{"formula": "orthorhombic Ge2BP", "sg": "P2221", "xc": "ML-r2SCAN", "ρ [g/cm3]": 4.6}